# Estimates from a network trained on simulations (not simulated directly)

Sc₅Y₃O₁₂ [I4̄3m, #217] | ML-r2SCAN + spin-orbit coupling | r2SCAN Eg w/ SOC: 4.3 eV
Ag₂Cs₂GeS₄ [C222, #21] | ML-r2SCAN + spin-orbit coupling | r2SCAN Eg w/ SOC: 2.0 eV
Sc₂YK₃Se₆ [C2/m, #12] | ML-r2SCAN + spin-orbit coupling | r2SCAN Eg w/ SOC: 1.8 eV
RuTcFe₂Zn₂Ta₂ [F4̄3m, #216] | ML-r2SCAN + spin-orbit coupling | r2SCAN Eg w/ SOC: 0.2 eV
AlIr₂Zr₂Sb [I4̄2d, #122] | ML-r2SCAN + spin-orbit coupling | r2SCAN Eg w/ SOC: 1.1 eV
NpSm₆Ac₂SeO₁₄ [I4/mmm, #139] | ML-r2SCAN + spin-orbit coupling (remark: 4f levels left out) | r2SCAN Eg w/ SOC: 1.2 eV
InNO₄ [C222₁, #20] | ML-r2SCAN + spin-orbit coupling | r2SCAN Eg w/ SOC: 3.3 eV
RbAlTe2 [C2/c] | ML-r2SCAN + spin-orbit coupling | r2SCAN Eg w/ SOC: 2.4 eV
KH₄Cl₅ [I4₁/a, #88] | ML-r2SCAN + spin-orbit coupling | r2SCAN Eg w/ SOC: 6.3 eV
AlLiSiO₄ [Pm, #6] | ML-r2SCAN + spin-orbit coupling | r2SCAN Eg w/ SOC: 5.7 eV
CaYBiSe4 [P2/m] | ML-r2SCAN + spin-orbit coupling | r2SCAN Eg w/ SOC: 1.2 eV
PbNa₂TeO₆ [Pnn2, #34] | ML-r2SCAN + spin-orbit coupling | r2SCAN Eg w/ SOC: 1.7 eV
W₃HfRb₂O₁₂ [P3̄1m, #162] | ML-r2SCAN + spin-orbit coupling | r2SCAN Eg w/ SOC: 3.4 eV
RbAg₂O₂H [Cc, #9] | ML-r2SCAN + spin-orbit coupling | r2SCAN Eg w/ SOC: 1.2 eV
NaAlSiO4 [I-4] | ML-r2SCAN + spin-orbit coupling | r2SCAN Eg w/ SOC: 5.6 eV
Cs2KAlAs2 [Ibam] | ML-r2SCAN + spin-orbit coupling | r2SCAN Eg w/ SOC: 1.4 eV
NbBaSbO₆ [P3̄1c, #163] | ML-r2SCAN + spin-orbit coupling | r2SCAN Eg w/ SOC: 3.1 eV
KRb7Br8O24 [P21/m] | ML-r2SCAN + spin-orbit coupling | r2SCAN Eg w/ SOC: 3.8 eV
ThCsRbSe₃ [Cmcm, #63] | ML-r2SCAN + spin-orbit coupling | r2SCAN Eg w/ SOC: 2.7 eV
C₃₆H₃₄Nb₄S₄ [P1̄, #2] | ML-r2SCAN + spin-orbit coupling | r2SCAN Eg w/ SOC: 1.1 eV
NaZnInO3 [C2/m] | ML-r2SCAN + spin-orbit coupling | r2SCAN Eg w/ SOC: 2.0 eV
SiSn₂Pd₆Se₁₂ [Cmcm, #63] | ML-r2SCAN + spin-orbit coupling | r2SCAN Eg w/ SOC: 0.4 eV
C16H18OSe [P-1] | ML-r2SCAN + spin-orbit coupling | r2SCAN Eg w/ SOC: 3.2 eV
RaCaTi2RuO9 [P31] | ML-r2SCAN + spin-orbit coupling | r2SCAN Eg w/ SOC: 0.5 eV